Calculated results with some random noise added

{"formula": "monoclinic HfO2", "sg": "P21/c", "case": "Nb on Hf's site next to Si on Hf's site", "xc": "approximate HSE06", "binding energy (positive if they attract) (Nb_Hf(-1) + Si_Hf(-1) → Nb_Hf–Si_Hf(-2)) [eV]": -0.03}